TiAl/c-BN(110) contact / ML-r²SCAN / interface energy per unit area 2.47 J/m2